Formula	Case	Theory	ΔH_sol (elemental solute reference) [eV]
fcc Li	isolated Ag solute atom	ML-r2SCAN meta-GGA	-0.3